Estimates from a network trained on simulations for possibly hypothetical materials (not calculations).

[ML-r2SCAN] BaCoAs2 (space group Fmm2): ħω_p,min = 0.86 eV